Output of a DFT surrogate for materials that may not exist (not first-principles results):

When an InxGa1−xAs (x = 0.375)/In0.3125Al0.6875As0.8125P0.1875 heterostructure, pseudomorphic on Al0.1875Ga0.8125As(001) is calculated with ML-HSE06 + SOC (remark: this method failed a lab check), the conduction band offset (In0.3125Al0.6875As0.8125P0.1875 relative to In0.375Ga0.625As) is 0.53 eV. When ZrMo2N [P4/nmm] is calculated with ML-r2SCAN, the Drude plasma frequency is 4.24 eV. We ran ML-r2SCAN+rVV10 on C8H10CaN2O7 [C2/c] and found that its me* is 6.3 m0. When amorphous Cr69Au31 oxide is calculated with ML-r2SCAN with HSE06's shift (remark: a learned potential made the glass; this method failed a lab check), the predicted Tauc bandgap Eg is 3.47 eV. When an AlxGa1−xAs (x = 0.5625)/AlxGa1−xAs (x = 0.4375) heterostructure, pseudomorphic on GaAs(001) is calculated with ML-HSE06 + SOC (remark: this method failed a lab check), the conduction band offset (Al0.4375Ga0.5625As relative to Al0.5625Ga0.4375As) is 0.03 eV. We ran an ML model of a learned potential on Al0.75Si0.25O1.103N0.348 glass and found that its mass per unit volume is 2.88 g/cm3. We ran ML-r2SCAN on the (102) surface of MgNiSi [Pnma] and found that its surface energy γ is 1.36 J/m2. When a single O ↔ Ni site swap in Ni7FeO8 [Fm-3m] (charge: 0) is calculated with ML-r2SCAN+U, the swap energy ΔE_swap for two nearby atoms is 7.31 eV.